ML-DFT-r2SCAN predicts that Ba4Sr9Mg14Ge6Sb6 (Immm) has a ħω_p (intraband, unscreened) of 1.6 eV. ML-DFT-r2SCAN predicts that La9Cu14Bi15Sb (P-6m2) has a ħω_p (intraband, unscreened) of 2.5 eV. ML-r2SCAN+rVV10 predicts that Sc2PbTe (R-3m) has a ħω_p (intraband, unscreened) of 2.5 eV. ML-DFT-r2SCAN predicts that RhAgSn4 (I4/mcm) has a ħω_p (intraband, unscreened) of 3.5 eV. ML-DFT-r2SCAN predicts that VCrRhSr (Pmmm) has a ħω_p (intraband, unscreened) of 3.0 eV. ML-r2SCAN+rVV10 gives Y5TiTe6 (P3m1) a ħω_p (intraband, unscreened) of 2.1 eV. ML-DFT-r2SCAN predicts that Sc3MgZr4 (P-1) has a ħω_p (intraband, unscreened) of 2.1 eV. ML-DFT-r2SCAN gives Al3Ga3Ag2Pd4Ru4 (R-3m) a ħω_p (intraband, unscreened) of 4.2 eV. ML-DFT-r2SCAN gives CaHf4Ag2 (Cmmm) a ħω_p (intraband, unscreened) of 3.5 eV. ML-DFT-r2SCAN gives LaAg6Si2 (P4/mmm) a ħω_p (intraband, unscreened) of 5.0 eV. ML-DFT-r2SCAN predicts that Sr3Ga (P63/m) has a ħω_p (intraband, unscreened) of 1.6 eV. ML-DFT-r2SCAN gives Ca2Pt4Zn3Ge (P-4m2) a ħω_p (intraband, unscreened) of 4.2 eV. ML-DFT-r2SCAN predicts that Co3NiCu6 (R-3m) has a ħω_p (intraband, unscreened) of 6.4 eV. ML-DFT-r2SCAN predicts that YAl3Fe3Si2 (Pmmn) has a ħω_p (intraband, unscreened) of 1.9 eV. ML-DFT-r2SCAN predicts that ErMg3Cu4Ni4 (Pm) has a ħω_p (intraband, unscreened) of 4.0 eV. ML-DFT-r2SCAN predicts that YPt2Zn3 (P4/mmm) has a ħω_p (intraband, unscreened) of 5.5 eV. ML-DFT-r2SCAN gives TiRuNiIn (F-43m) a ħω_p (intraband, unscreened) of 3.6 eV. ML-DFT-r2SCAN predicts that Ba3Mg7Sn4 (C2/m) has a ħω_p (intraband, unscreened) of 2.0 eV. ML-DFT-r2SCAN gives Ca2PdAuIn4 (P-3m1) a ħω_p (intraband, unscreened) of 4.6 eV. ML-DFT-r2SCAN gives Y6NbAs2Te3 (C2/m) a ħω_p (intraband, unscreened) of 2.1 eV. ML-DFT-r2SCAN predicts that Sc6FeSnN2 (P4/mmm) has a ħω_p (intraband, unscreened) of 2.2 eV. ML-DFT-r2SCAN gives TiPt6In (P4/mmm) a ħω_p (intraband, unscreened) of 3.5 eV. ML-DFT-r2SCAN predicts that Ca2Cu4InGa3 (P-4m2) has a ħω_p (intraband, unscreened) of 5.9 eV. ML-DFT-r2SCAN gives Mg6IrCu5 (Cmmm) a ħω_p (intraband, unscreened) of 6.3 eV.